Values estimated by a neural network (not simulated directly).

Within an ML model of a dielectric-dependent hybrid with spin–orbit coupling, Ba0.5Sr0.5HfO3/PbTiO3 on KTaO3(001) (remark: this method failed a lab check) is found to have a conduction band offset E_c(PbTiO3) − E_c(Ba0.5Sr0.5HfO3) of -2.1 eV.
the KNb0.5Ta0.5O3/strontium hafnate interface on a (001) KTaO3 substrate was studied in an ML model of a dielectric-dependent hybrid with spin–orbit coupling (remark: this method failed a lab check), where its conduction band offset E_c(SrHfO3) − E_c(KTa0.5Nb0.5O3) equals 2.8 eV.
the SrTi0.5Sn0.5O3/CaSn0.25Zr0.75O3 interface on a (001) Sr0.5Pb0.5Zr0.5Hf0.5O3 substrate was studied in an ML model of a dielectric-dependent hybrid with spin–orbit coupling (remark: this method failed a lab check), where its conduction band offset E_c(CaZr0.75Sn0.25O3) − E_c(SrSn0.5Ti0.5O3) equals 1.1 eV.
Within an ML model of a dielectric-dependent hybrid with spin–orbit coupling, β-AlIn0.25Ga0.75O3/β-Ga2O3 on β-Al0.25Ga1.75O3(010) (remark: this method failed a lab check) is found to have a conduction band offset E_c(β-Ga2O3) − E_c(β-AlIn0.25Ga0.75O3) of -0.6 eV.
Within an ML model of a dielectric-dependent hybrid with spin–orbit coupling, the β-Ga0.75Al1.25O3/β-Al1.25In0.25Ga0.5O3 interface on a (−201) β-Al0.75Ga1.25O3 substrate (remark: this method failed a lab check) is found to have a conduction band offset E_c(β-Al1.25In0.25Ga0.5O3) − E_c(β-Al1.25Ga0.75O3) of -0.3 eV.
Within an ML model of a dielectric-dependent hybrid with spin–orbit coupling, the yttrium scandate/AgSb0.75Nb0.25O3 interface on a (001) Ba0.5Pb0.5TiO3 substrate (remark: this method failed a lab check) is found to have a conduction band offset E_c(AgNb0.25Sb0.75O3) − E_c(YScO3) of -4.0 eV.
Within an ML model of a dielectric-dependent hybrid with spin–orbit coupling, the PbSn0.75Zr0.25O3/Pb0.5Ba0.5HfO3 interface on a (001) PbHfO3 substrate (remark: this method failed a lab check) is found to have a conduction band offset E_c(Ba0.5Pb0.5HfO3) − E_c(PbZr0.25Sn0.75O3) of 0.8 eV.
Within an ML model of a dielectric-dependent hybrid with spin–orbit coupling, the KNb0.5Ta0.5O3/Pb0.5Ba0.5TiO3 interface on a (001) BaSn0.75Ge0.25O3 substrate (remark: this method failed a lab check) is found to have a conduction band offset E_c(Ba0.5Pb0.5TiO3) − E_c(KTa0.5Nb0.5O3) of 0.1 eV.
Ba0.5Pb0.5Zr0.25Hf0.75O3/BiInO3 on LaScO3(001) was studied in an ML model of a dielectric-dependent hybrid with spin–orbit coupling (remark: this method failed a lab check), where its conduction band offset E_c(BiInO3) − E_c(Ba0.5Pb0.5Zr0.25Hf0.75O3) equals -0.4 eV.
the Ca0.5Ba0.5HfO3/Ca0.5Ba0.5SnO3 interface on a (001) SrSnO3 substrate was studied in an ML model of a dielectric-dependent hybrid with spin–orbit coupling (remark: this method failed a lab check), where its conduction band offset E_c(Ba0.5Ca0.5SnO3) − E_c(Ba0.5Ca0.5HfO3) equals -2.2 eV.
the Y0.5La0.5AlO3/strontium zirconate interface on a (001) LaAlO3 substrate was studied in an ML model of a dielectric-dependent hybrid with spin–orbit coupling (remark: this method failed a lab check), where its conduction band offset E_c(SrZrO3) − E_c(La0.5Y0.5AlO3) equals -1.1 eV.
Within an ML model of a dielectric-dependent hybrid with spin–orbit coupling, BaHf0.5Ti0.5O3/SrZrO3 on BaHf0.5Ti0.5O3(001) (remark: this method failed a lab check) is found to have a conduction band offset E_c(SrZrO3) − E_c(BaHf0.5Ti0.5O3) of 1.3 eV.
Within an ML model of a dielectric-dependent hybrid with spin–orbit coupling, the strontium stannate/potassium tantalate interface on a (001) Sr0.5Pb0.5Sn0.5Ti0.5O3 substrate (remark: this method failed a lab check) is found to have a conduction band offset E_c(KTaO3) − E_c(SrSnO3) of -0.3 eV.
Within an ML model of a dielectric-dependent hybrid with spin–orbit coupling, the β-Ga1.5In0.5O3/β-Al0.25In0.25Ga1.5O3 interface on a (−201) β-AlGaO3 substrate (remark: this method failed a lab check) is found to have a conduction band offset E_c(β-Al0.25In0.25Ga1.5O3) − E_c(β-In0.5Ga1.5O3) of 0.3 eV.
Within an ML model of a dielectric-dependent hybrid with spin–orbit coupling, YScO3/K0.5Na0.5Ta0.25Nb0.75O3 on BaTiO3(001) (remark: this method failed a lab check) is found to have a conduction band offset E_c(K0.5Na0.5Ta0.25Nb0.75O3) − E_c(YScO3) of -3.4 eV.
the potassium tantalate/K0.5Ag0.5Ta0.25Nb0.75O3 interface on a (001) LSAT substrate was studied in an ML model of a dielectric-dependent hybrid with spin–orbit coupling (remark: this method failed a lab check), where its conduction band offset E_c(K0.5Ag0.5Ta0.25Nb0.75O3) − E_c(KTaO3) equals -0.5 eV.
the Pb0.5Ba0.5TiO3/strontium titanate interface on a (001) AgNbO3 substrate was studied in an ML model of a dielectric-dependent hybrid with spin–orbit coupling (remark: this method failed a lab check), where its conduction band offset E_c(SrTiO3) − E_c(Ba0.5Pb0.5TiO3) equals 0.2 eV.
Within an ML model of a dielectric-dependent hybrid with spin–orbit coupling, the β-Al1.25In0.5Ga0.25O3/β-Ga1.75In0.25O3 interface on a (−201) β-Al0.5Ga1.5O3 substrate (remark: this method failed a lab check) is found to have a conduction band offset E_c(β-In0.25Ga1.75O3) − E_c(β-Al1.25In0.5Ga0.25O3) of -0.6 eV.
Within an ML model of a dielectric-dependent hybrid with spin–orbit coupling, KTa0.5Sb0.5O3/SrHf0.25Ti0.75O3 on BaSnO3(001) (remark: this method failed a lab check) is found to have a conduction band offset E_c(SrHf0.25Ti0.75O3) − E_c(KTa0.5Sb0.5O3) of -0.4 eV.
Within an ML model of a dielectric-dependent hybrid with spin–orbit coupling, K0.5Na0.5Ta0.25Nb0.75O3/Na0.5Ag0.5TaO3 on SrTiO3(001) (remark: this method failed a lab check) is found to have a conduction band offset E_c(Na0.5Ag0.5TaO3) − E_c(K0.5Na0.5Ta0.25Nb0.75O3) of 0.8 eV.
Within an ML model of a dielectric-dependent hybrid with spin–orbit coupling, the Ca0.5Sr0.5HfO3/lanthanum yttrium oxide interface on a (001) BaZrO3 substrate (remark: this method failed a lab check) is found to have a conduction band offset E_c(LaYO3) − E_c(Sr0.5Ca0.5HfO3) of 0.9 eV.
the KNb0.75Ta0.25O3/lanthanum gallate interface on a (001) CaSnO3 substrate was studied in an ML model of a dielectric-dependent hybrid with spin–orbit coupling (remark: this method failed a lab check), where its conduction band offset E_c(LaGaO3) − E_c(KTa0.25Nb0.75O3) equals 2.5 eV.
the potassium niobate/strontium zirconate interface on a (001) SrTiO3 substrate was studied in an ML model of a dielectric-dependent hybrid with spin–orbit coupling (remark: this method failed a lab check), where its conduction band offset E_c(SrZrO3) − E_c(KNbO3) equals 2.6 eV.
the β-In0.5Al0.5GaO3/β-In0.25Al0.75GaO3 interface on a (010) β-Ga2O3 substrate was studied in an ML model of a dielectric-dependent hybrid with spin–orbit coupling (remark: this method failed a lab check), where its conduction band offset E_c(β-Al0.75In0.25GaO3) − E_c(β-Al0.5In0.5GaO3) equals 0.6 eV.